Machine-learning estimates, not calculations

BaNbO<sub>3</sub>(100) deposited on Zr<sub>3</sub>Te(100) by estimated r²SCAN+rVV10 => work of separation 2.55 J/m²
SrMg(111) deposited on Ba<sub>3</sub>In<sub>2</sub>O<sub>6</sub>(001) by estimated r²SCAN+rVV10 (remark: this method failed a lab check: work of separation) => work of separation 1.43 J/m²
Cmcm YSi(111) on I4/mmm TiGa3(101) by estimated r²SCAN+rVV10 => work of separation 2.26 J/m²
CoGe(100) deposited on ZnCO<sub>3</sub>(10-14) by estimated r²SCAN+rVV10 (remark: this method failed a lab check: work of separation) => work of separation 0.49 J/m²
Mo(110) deposited on ZrC(100) by estimated r²SCAN+rVV10 => work of separation 3.51 J/m²
Pm-3m PrHg(110) on Ia-3 Gd2O3(110) by estimated r²SCAN+rVV10 (remark: this method failed a lab check: work of separation) => work of separation 1.76 J/m²
Pm-3m TmMg(100) on P63/mcm Ti5Si3(0001) by estimated r²SCAN+rVV10 => work of separation 2.91 J/m²
Co<sub>2</sub>MnGe(110) deposited on V<sub>3</sub>B<sub>2</sub>(201) by estimated r²SCAN+rVV10 => work of separation 5.19 J/m²
Zr<sub>5</sub>Si<sub>3</sub>(0001) deposited on Ba<sub>2</sub>PCl(0001) by estimated r²SCAN+rVV10 (remark: this method failed a lab check: work of separation) => work of separation 1.01 J/m²
LaTe(100) deposited on BaCl<sub>2</sub>(100) by estimated r²SCAN+rVV10 (remark: this method failed a lab check: work of separation) => work of separation 0.8 J/m²
ScPd<sub>3</sub>(111) deposited on MnPt(101) by estimated r²SCAN+rVV10 => work of separation 3.8 J/m²
ZnSiN<sub>2</sub>(010) deposited on Ba<sub>4</sub>As<sub>2</sub>O(001) by estimated r²SCAN+rVV10 => work of separation 1.55 J/m²
P-3m1 Co2AlSi2(01-11) on Fm-3m CeO2(111) by estimated r²SCAN+rVV10 (remark: this method failed a lab check: work of separation) => work of separation 1.63 J/m²
Pd(111) deposited on hexagonal Si<sub>3</sub>N<sub>4</sub>(0001) by estimated r²SCAN+rVV10 (remark: this method failed a lab check: work of separation) => work of separation 3.04 J/m²
I4/mcm AgAuF4(110) on Pnma La2TiO5(001) by estimated r²SCAN+rVV10 => work of separation 1.27 J/m²
Ta<sub>2</sub>N(0001) deposited on Be(10-11) by estimated r²SCAN+rVV10 => work of separation 4.7 J/m²
Dy(0001) deposited on PrH<sub>2</sub>(110) by estimated r²SCAN+rVV10 => work of separation 1.88 J/m²
Cu<sub>2</sub>SnTe<sub>3</sub>(101) deposited on Ge<sub>4</sub>As<sub>2</sub>Te<sub>7</sub>(0001) by estimated r²SCAN+rVV10 (remark: this method failed a lab check: work of separation) => work of separation 0.46 J/m²
Cr(110) coating on MgCO<sub>3</sub>(10−14) (calcite structure) by estimated r²SCAN+rVV10 (remark: this method failed a lab check: a work of adhesion's change between two substrates) => work of separation 0.71 J/m²
tetragonal HfO<sub>2</sub>(001) deposited on MnO<sub>2</sub>(100) by estimated r²SCAN+rVV10 => work of separation 1.89 J/m²
P63/mmc Ru(10-11) on Fm-3m ZrN(100) by estimated r²SCAN+rVV10 => work of separation 3.25 J/m²
Li(110) on Si2N2O(110) (sinoite structure) by estimated r²SCAN+rVV10 (remark: this method failed its lab check) => work of separation 2.36 J/m²
Fm-3m Pt(111) on P21/c MoO2(010) by estimated r²SCAN+rVV10 => work of separation 1.95 J/m²
BeTe(111)B deposited on TlBiS<sub>2</sub>(0001) by estimated r²SCAN+rVV10 => work of separation 0.41 J/m²